Estimates only: a machine-learned model predicted what each named method would give, and no value below is a calculation or measurement. Some random noise has been added.

The ML-predicted HSE06 functional places the binding energy (neutral pair relative to its separate neutral parts, positive if bound) for the nearest-neighbour pair of interstitial H and substitutional P on the Be site in wurtzite BeO at 1.8 eV.
In ML-predicted HSE06, the neutral binding energy (referenced to the two isolated neutral defects, positive if pairing is favoured) associated with In on a host lattice site in the first coordination shell of one W atom in an interstitial position in Ge is about 1.3 eV.
For an interface holding Mg at 11.2 atoms per nm² between Ir(111) and orthorhombic perovskite-type CaSnO3(001) (remark: not checked against measurements), ML-predicted r2SCAN gives the work of separation as 2.90 J/m2.
Estimated neutral-state binding energy for AlAs (F-43m) containing a single Nb atom replacing Al and an empty Al lattice site as nearest neighbours (ML-predicted HSE06): 2.2 eV.
Note that the ML-predicted r2SCAN+rVV10 relaxed work of separation (impurity left on the energetically preferred surface) for scheelite-type CaWO4(001) covered first with B at 8.3 atoms per nm² and then with Au(001) (remark: this method failed a lab check: a work of adhesion's change between two substrates) is 1.00 J/m2.
Checked the ML-predicted HSE06 neutral-pair binding energy for Au at a site normally held by Te with P on the Mo sublattice as its nearest neighbour in monolayer MoTe2 and got 1.3 eV.
Within the ML-predicted r2SCAN approximation, the interfacial dopant segregation energy for Sn occupying one Ge site at the boundary between Ge(001) and a film of SrSi (remark: an idealized interface) takes the value -0.31 eV.
For a system consisting of the Co(0001)/Si2N2O(110) (sinoite structure) junction incorporating Si impurities at 1.1e15 cm⁻² (remark: not checked against measurements), the ML-predicted r2SCAN interfacial work of separation (both surfaces relaxed, impurity retained by the one that binds it more strongly) is 1.5 J/m².
The ML-predicted r2SCAN minimum segregation energy (interface minus semiconductor interior, at the most favourable site) for interstitial O at the plane of contact between Ga and Si(110) (remark: an idealized interface) is -0.4 eV.
When the nearest-neighbour configuration of interstitial Ag and a single Ag interstitial in Ge is treated with ML-predicted HSE06, the defect-pair binding energy (all species neutral, positive for attraction) is 0.8 eV.
